Estimates, from a fitted model

For each compound: ML-estimated ionization energy [eV]; ML-estimated band gap [eV]; ML-estimated incompressibility [GPa]; ML-estimated formation enthalpy [eV per atom]; ML-estimated Debye temperature [K]
Ag1.95Li0.05Te | 4.95 0.31 54 -0.13 150
P2Si1.67Zn0.33 (P63mc) | 5.51 1.73 71 -0.31 476
H6MnTl4 | 4.84 1.58 23.9 0.18 134
Mn0.75Pb0.25I2 | 6.39 3.10 17.9 -0.72 124
NiH12C7S2N9 | 7.13 3.41 12.7 0.05 286
As3Ca3Ga (Cmce) | 3.87 1.09 50 -1.10 301
CuFRbSe (P4/nmm) | 4.04 1.41 28.6 -1.47 194
HoS2 | 6.27 1.95 92 -1.95 309
Zn0.68Sn1.32N2 | 5.62 1.40 137 -0.08 440
K2PRb (Fm-3m) | 2.01 1.23 19.0 -0.39 202
NaPrO2 | 4.07 4.55 85 -2.94 390
Zn1.69Sn0.31N2 | 5.53 1.60 152 -0.07 477
F6PS2Te | 7.61 3.16 12.1 -1.80 178
Cu0.5Na0.5SbS2 | 4.96 1.47 31.5 -0.51 238
As5Cd3In3 | 5.13 0.35 55 -0.18 201
Ga2S4Sr | 7.10 3.98 40.9 -1.39 290
ZrS1.55Se0.45 | 6.76 1.59 38.0 -1.71 259
Cu1.72Li0.28SnS3 | 5.45 1.05 62 -0.52 282
chalcopyrite MgP2Sn | 5.73 1.93 63 -0.42 345
CaO7Rb4Sn2 | 4.33 3.80 61 -2.08 308
LiNbO18Rb3Y9 | 5.16 4.67 98 -3.42 420
Al2DyLiTe5 | 5.45 1.40 31.7 -0.99 194
CdSiSb2 | 5.02 0.99 56 -0.03 223